Machine-learning estimates, not calculations

According to ML-DFT-HSE06, Cl substituting for C complexed with Sb substituting for C in zinc-blende carborundum (remark: shallow levels aren't counted) has a (+2/+3) triple donor level above the valence band of 1.25 eV. According to ML-estimated DFT-HSE06, Sn substituting for Ga complexed with a F interstitial defect in wurtzite gallium mononitride (P6₃mc) (remark: shallow levels aren't counted) has a (0/+2) transition level above the valence band of 0.12 eV. At the ML-estimated DFT-HSE06 level, Be substituting for Hf complexed with a Cu interstitial defect in monoclinic hafnium(IV) oxide (remark: shallow levels aren't counted) shows a (−3/−1) transition level above the valence band of 5.4 eV. At the ML-DFT-HSE06 level, Ca substituting for Zr complexed with a native O interstitial in monoclinic zirconium(IV) oxide (remark: shallow levels aren't counted) shows a (0/+1) donor level above the valence band of 0.84 eV. According to ML-estimated DFT-HSE06, Fe substituting for Si complexed with Re substituting for Si in hafnium(IV) silicate (HfSiO₄) (I4₁/amd) (remark: shallow levels aren't counted) has a (−2/−1) double acceptor level above the valence band of 4.9 eV. At the ML-estimated DFT-HSE06 level, Ba substituting for Al complexed with N substituting for O in theta-aluminum(III) oxide (remark: shallow levels aren't counted) shows a (+3/+4) transition level above the valence band of 0.24 eV. At the estimated DFT-HSE06 level, Fe substituting for Si complexed with a K interstitial defect in alpha-quartz silicon(IV) oxide (remark: shallow levels aren't counted) shows a (−2/0) transition level above the valence band of 7.2 eV. At the ML-estimated DFT-HSE06 level, Re on B's site next to a vacancy of B in h-BN (P63/mmc) (remark: shallow levels aren't counted) shows a (0/+1) donor level above the valence band of 1.93 eV. According to ML-predicted DFT-HSE06, Nb substituting for Ga complexed with Si substituting for Ga in beta-gallium sesquioxide (C2/m) (remark: shallow levels aren't counted) has a (+2/+3) triple donor level above the valence band of 2.57 eV. According to ML-DFT-HSE06, Re substituting for In complexed with a Ni interstitial defect in zinc-blende indium monophosphide (remark: shallow levels aren't counted) has a (+1/+2) double donor level above the valence band of 0.51 eV. At the estimated DFT-HSE06 level, Br on Si's site next to Zn on Si's site in diamond cubic Si (Fd-3m) (remark: shallow levels aren't counted) shows a (0/+1) donor level above the valence band of 0.92 eV. At the ML-estimated DFT-HSE06 level, substitutional F complexed with substitutional Mg in diamond (carbon) (remark: shallow levels aren't counted) shows a (−3/−2) triple acceptor level above the valence band of 5.02 eV.